# Estimates from a network trained on simulations for materials that may not exist

When VNdO₃ in P1̄ (absolute temperature 300 K) is calculated with ML-r2SCAN+U, the median heat-carrier speed is 3.16 km/s.
When AlAgGe₂S₆ in C2 (absolute temperature 300 K) is calculated with ML-r2SCAN+rVV10, the median heat-carrier speed is 1.84 km/s.
When Al₂MgGeP₇ in P2₁/c (absolute temperature 300 K) is calculated with ML-r2SCAN, the median heat-carrier speed is 3.57 km/s.
When LuO₄Ta in Pcca (absolute temperature 300 K) is calculated with ML-r2SCAN+rVV10, the median heat-carrier speed is 2.54 km/s.
When AgCoSe₂O₈ in P3̄m1 (absolute temperature 300 K) is calculated with ML-r2SCAN+U, the median heat-carrier speed is 2.07 km/s.
When Mn₃Zn₂O₈ in P6₃mc (absolute temperature 300 K) is calculated with ML-r2SCAN+U, the median heat-carrier speed is 3.67 km/s.
We ran ML-r2SCAN+U on BaRu₂P₄O₁₄ in P1̄ (absolute temperature 300 K) and found that its median heat-carrier speed is 2.76 km/s.
We ran ML-r2SCAN on Co₂HgSe₄ in Fd3̄m (absolute temperature 300 K) and found that its median heat-carrier speed is 1.99 km/s.
We ran ML-r2SCAN on Nb₂O₅ in Cmcm (absolute temperature 300 K) and found that its median heat-carrier speed is 3.13 km/s.
We ran ML-r2SCAN+U on NiCs₅O₄ in Pbca (absolute temperature 300 K) and found that its median heat-carrier speed is 1.37 km/s.
When VLaO₄ in I4₁/a (absolute temperature 300 K) is calculated with ML-r2SCAN, the median heat-carrier speed is 2.81 km/s.
We ran ML-r2SCAN on MgBa₂SO₆ in Fm3̄m (absolute temperature 300 K) and found that its median heat-carrier speed is 3.50 km/s.
We ran ML-r2SCAN on AuCoRb₂O₄ in Amm2 (absolute temperature 300 K) and found that its median heat-carrier speed is 2.65 km/s.
When Hf₂CN₂F₆ in Cmmm (absolute temperature 300 K) is calculated with ML-r2SCAN, the median heat-carrier speed is 2.62 km/s.
We ran ML-r2SCAN on Sn₉HfO₂₀ in C2/m (absolute temperature 300 K) and found that its median heat-carrier speed is 3.51 km/s.
When AsSe₂ in C2 (absolute temperature 300 K) is calculated with ML-r2SCAN, the median heat-carrier speed is 1.44 km/s.
We ran ML-r2SCAN on FeP₂ in C2/c (absolute temperature 300 K) and found that its median heat-carrier speed is 4.58 km/s.
We ran ML-r2SCAN+U+rVV10 on CoHf₃Sb₃Br₂₀ in C2 (absolute temperature 300 K) and found that its median heat-carrier speed is 1.131 km/s.
We ran ML-r2SCAN on Ga₂Te₃ in C2/m (absolute temperature 300 K) and found that its median heat-carrier speed is 1.38 km/s.
We ran ML-r2SCAN+rVV10 on MgI₂ in P3̄m1 (absolute temperature 300 K) and found that its median heat-carrier speed is 1.69 km/s.
We ran ML-r2SCAN+rVV10 on GaAlMgS₄ in C2 (absolute temperature 300 K) and found that its median heat-carrier speed is 2.96 km/s.
We ran ML-r2SCAN on Rh₂CoSe₄ in Fd3̄m (absolute temperature 300 K) and found that its median heat-carrier speed is 2.35 km/s.
When Ba24OsV7O40 in I-4m2 (at 300 K) is calculated with ML-r2SCAN, the median heat-carrier speed is 2.14 km/s.
When Fe₉Cr₁₀SrO₂₉ in C2/c (absolute temperature 300 K) is calculated with ML-r2SCAN+U, the median heat-carrier speed is 3.74 km/s.